| Compound | Method | Remark | Result |
|---|---|---|---|
| junction between germanium and ZnTe$_{0.6875}$S$_{0.3125}$, coherently strained to (001)-oriented InP | ML-HSE06 + SOC | this method failed a lab check | valence-band edge of Ge above that of ZnS$_{0.3125}$Te$_{0.6875}$ 0.91 eV |
| junction between Cd$_{0.625}$Zn$_{0.375}$S and AlSb$_{0.4375}$P$_{0.5625}$, coherently strained to (110)-oriented Ge | ML-HSE06 + SOC | this method failed a lab check | valence-band edge of Zn$_{0.375}$Cd$_{0.625}$S above that of AlP$_{0.5625}$Sb$_{0.4375}$ -1.61 eV |
| CdSe/In0.5Al0.5P on Al0.6875Ga0.3125As(001) | ML-HSE06 + SOC | this method failed a lab check | valence-band edge of CdSe above that of In$_{0.5}$Al$_{0.5}$P 0.11 eV |
| junction between Al$_{0.6875}$In$_{0.3125}$N and Ga$_{0.125}$Al$_{0.875}$N, coherently strained to (10$\bar{1}$0)-oriented GaN | ML-HSE06 + SOC | this method failed a lab check | valence-band edge of In$_{0.3125}$Al$_{0.6875}$N above that of Al$_{0.875}$Ga$_{0.125}$N 0.42 eV |
| junction between In$_{0.4375}$Ga$_{0.5625}$As$_{0.9375}$Sb$_{0.0625}$ and Al$_{0.5}$In$_{0.5}$As, coherently strained to (001)-oriented InP | ML-HSE06 + SOC | this method failed a lab check | valence-band edge of In$_{0.4375}$Ga$_{0.5625}$As$_{0.9375}$Sb$_{0.0625}$ above that of In$_{0.5}$Al$_{0.5}$As 0.36 eV |
| junction between indium phosphide and germanium, coherently strained to (001)-oriented GaAs$_{0.625}$Sb$_{0.375}$ | ML-HSE06 + SOC | this method failed a lab check | valence-band edge of InP above that of Ge -0.98 eV |
| In0.8125Ga0.1875As/In0.3125Ga0.6875As on InP(001) | ML-HSE06 + SOC | this method failed a lab check | valence-band edge of In$_{0.8125}$Ga$_{0.1875}$As above that of In$_{0.3125}$Ga$_{0.6875}$As 0.02 eV |
| junction between In$_{0.25}$Ga$_{0.75}$As$_{0.8125}$P$_{0.1875}$ and Al$_{0.625}$In$_{0.375}$As, coherently strained to (001)-oriented InP | ML-HSE06 + SOC | this method failed a lab check | valence-band edge of In$_{0.25}$Ga$_{0.75}$As$_{0.8125}$P$_{0.1875}$ above that of In$_{0.375}$Al$_{0.625}$As 0.35 eV |